At the ML-DFT (r2SCAN) level, NiZn3NbTa3As4O24 in P-1 shows a static dielectric constant ε0 of 20.

At the ML-DFT (r2SCAN) level, Zr3InF15 in R-3c shows a static dielectric constant ε0 of 10.

At the ML-r²SCAN and HSE06 level, IrLa2O6 in C2/c shows a static dielectric constant ε0 of 20.

According to ML-r²SCAN and r²SCAN+rVV10, Tl2MgTe3Se in P1 has a static dielectric constant ε0 of 16.

At the ML-DFT (r2SCAN) level, BaTb2MgO5 in P63/mmc shows a static dielectric constant ε0 of 21.

According to ML-r²SCAN+U and HSE06, NiFe2(NbO4)2 in P21/c has a static dielectric constant ε0 of 17.

At the ML-DFT (r2SCAN) level, lithium selenide in Fm-3m shows a static dielectric constant ε0 of 7.

At the ML-r²SCANh level, Zn2SnGeAs4 in Cmc21 shows a static dielectric constant ε0 of 15.

At the ML-DFT (r2SCAN) level, P3N5 in C2/c shows a static dielectric constant ε0 of 9.

At the ML-r²SCANh level, HfLi2Cs2S4 in P42/mcm shows a static dielectric constant ε0 of 7.

According to ML-PBE0, Lu2Ga3Fe3O12 in P2/c has a static dielectric constant ε0 of 16.

According to ML-DFT (r2SCAN), LaGeBO5 in P3121 has a static dielectric constant ε0 of 12.

At the ML-r²SCAN and r²SCAN+rVV10 level, ScLaNaSb3S8 in P-1 shows a static dielectric constant ε0 of 30.

At the ML-r²SCAN and PBEsol level, Ta3YbO9 in C2/m shows a static dielectric constant ε0 of 39.

At the ML-DFT (r2SCAN) level, Y2SeS2 in Immm shows a static dielectric constant ε0 of 13.

At the ML-DFT (r2SCAN) level, Ti7Ba4SiO20 in C2/c shows a static dielectric constant ε0 of 37.